Surrogate-model predictions (not simulated directly).

With ML-DFT-r2SCAN, we obtain for NbN on ZnSe(001) a specific interface energy γ_i of 0.15 J/m².